Neural-network predictions for real and hypothetical materials (not simulated directly):

[ML-r2SCAN] rhombohedral MgInGaO4 (R3m), single Ga ↔ Mg site swap, charge: 0: formation energy of a close antisite pair = -0.1 eV
[ML-PBEsol] orthorhombic YZrGe2 (Pbcm), (100) surface: surface energy σ = 1.3 J/m2